Estimated by a model fitted to DFT

formula	space group	system	method	result
SiO2	-	+3 state of F_O with a neighbouring V_O, α-quartz	ML-predicted r2SCAN	rate-limiting migration barrier 3.28 eV
CdTe	-	Sb on interstitial sites [+1], zinc-blende	ML-r2SCAN	hopping barrier for long-range diffusion 0.62 eV
InGaAs2	P-4m2	F(As) diffusing via V(As) [+3], ordered zinc-blende	ML-r2SCAN	diffusion barrier 2.13 eV
ZrO2	P42/nmc	interstitial S diffusion, tetragonal, charge +2	ML-r2SCAN	migration barrier 1.3 eV
C	Fd-3m	W on the C site paired with a C vacancy in charge state 0, diamond-cubic	ML-estimated r2SCAN	activation energy for migration 8.36 eV
SiC	F-43m	vacancy-mediated Ta diffusion, 3C, on Si's site, paired with a vacancy of Si, charge +4	ML-predicted r2SCAN	migration energy 5.26 eV
rhombohedral LiTaO3	-	N in interstitial configuration in the +1 charge state	estimated r2SCAN	migration barrier 1.26 eV
TiO2	-	Mn on Ti moving with a neighbouring V_Ti [-1], rutile	ML-estimated HSE06	activation energy for migration 2.19 eV
rutile GeO2	-	Br_O + V_O complex, q = +3	surrogate HSE06	energy barrier for diffusion (excluding formation) 2.56 eV
GaN	P63mc	interstitial S diffusion, wurtzite, charge +2	ML-estimated HSE06	long-range migration barrier 1.42 eV
ZnS	-	Ni interstitial carrying total charge +2, zinc-blende	ML-r2SCAN	energy barrier for diffusion (excluding formation) 0.73 eV
ZnO	P63mc	interstitial zirconium diffusion, wurtzite, charge +2	surrogate r2SCAN	activation energy for migration 1.15 eV